Estimated by a model fitted to DFT

With estimated r2SCAN+rVV10, we obtain for hexagonal Nb4AlC3 (0001)/rhombohedral AgScO2 (11-20) (remark: this method failed a lab check: work of separation) a work of separation per unit area of 2.8 J m⁻².

With estimated r2SCAN+rVV10, we obtain for α-V3S (100)/cubic NbO (100) a work of separation per unit area of 3.5 J m⁻².